A fitted model's guesses for possibly hypothetical materials (not calculations)

With ML-DFT (r2SCAN), we obtain for Nd3AlO6 [Cmc2_1, No. 36] an ε(0) of 14.2.

Calculations on RbAuCl4 [I4/mcm, No. 140] with ML-DFT (r2SCAN) yield an ε(0) of 4.55.

With ML-r2SCAN and r2SCAN+rVV10, we obtain for Y6Sc2Sb3P3S21 [R32, No. 155] an ε(0) of 15.7.

With ML-r2SCAN and HSE06, we obtain for Li2Zn4O5 [I-4] an ε(0) of 8.2.

Calculations on BaFe2Se4S2 [C2/c, No. 15] with ML-HSEsol yield an ε(0) of 16.2.

Calculations on Cs4NbSbS2O [P1, No. 1] with ML-r2SCAN and r2SCAN+rVV10 yield an ε(0) of 7.5.

With ML-DFT (r2SCAN), we obtain for NaInP2O7 [P21/c] an ε(0) of 6.8.

Calculations on BiFe2PO6 [Pnma] with ML-DFT (r2SCAN) yield an ε(0) of 16.2.

With ML-r2SCAN+rVV10, we obtain for Pt4Ge3Sb2Te3 [R3, No. 146] an ε(0) of 34.3.

With ML-r2SCAN and r2SCAN+rVV10, we obtain for KScSiS4 [P21] an ε(0) of 9.7.

With ML-r2SCAN+U and HSE06, we obtain for Cs2NaCoO4 [P2_1/m, No. 11] an ε(0) of 8.4.

Calculations on Bi2Te2S [R-3m, No. 166] with ML-r2SCAN and r2SCAN+rVV10 yield an ε(0) of 61.5.

Calculations on Al4Si13O32 [P1] with ML-DFT (r2SCAN) yield an ε(0) of 4.15.

Calculations on AgAlTeS [Cc, No. 9] with ML-r2SCAN and r2SCAN+rVV10 yield an ε(0) of 8.9.

Calculations on ferrous pseudobrookite (FeTi2O5) with ML-r2SCAN+U, with HSE06's ε∞ yield an ε(0) of 22.9.

Calculations on Cu3VTe4 [P-43m, No. 215] with ML-r2SCANh yield an ε(0) of 10.3.

With ML-r2SCAN, with HSE06's ε∞, we obtain for Ca2RuSbO6 [P2_1/c, No. 14] an ε(0) of 14.7.

With ML-HSE06+D3, we obtain for RbBa2GaSe4 [Pnma, No. 62] an ε(0) of 12.6.

Calculations on Ba2Ni(SbO4)2 [Cc, No. 9] with ML-r2SCAN+U and HSE06 yield an ε(0) of 12.3.

With ML-DFT (r2SCAN), we obtain for Ba2ScTaO6 [Fm-3m, No. 225] an ε(0) of 38.4.

With ML-r2SCAN and r2SCAN+rVV10, we obtain for In7GaAs8 [F-43m] an ε(0) of 16.1.

Calculations on FeAsO4 [Cmmm, No. 65] with ML-r2SCAN+U and HSE06 yield an ε(0) of 19.3.

Calculations on Ca2TmSbO6 [R3, No. 146] with ML-DFT (r2SCAN) yield an ε(0) of 13.6.

With ML-r2SCAN+U and HSE06, we obtain for Tl2Sn(H2P2O7)2·2H2O [P-1, No. 2] an ε(0) of 8.5.

Calculations on Fe2(CO3)3 [P63/m] with ML-r2SCAN+U and HSE06 yield an ε(0) of 8.3.

Calculations on LaFeO3 [Pm-3m, No. 221] with ML-r2SCAN+U yield an ε(0) of 79.

Calculations on NaLi6PaTiS8 [Fmm2] with ML-r2SCAN and HSE06 yield an ε(0) of 12.7.

With ML-r2SCAN+U and HSE06, we obtain for Cd2NiSiO5 [Pnc2, No. 30] an ε(0) of 10.2.

With ML-r2SCANh, we obtain for Zn15Sn4Pb6O35 [Cmc2_1, No. 36] an ε(0) of 14.2.

With ML-r2SCANh, we obtain for ScBO3 [R-3c, No. 167] an ε(0) of 12.0.

Calculations on Al5Y2Ga7O21 [R3, No. 146] with ML-DFT (r2SCAN) yield an ε(0) of 17.1.

With ML-DFT (r2SCAN), we obtain for Al2SiBi2W2O14 [I-4, No. 82] an ε(0) of 31.2.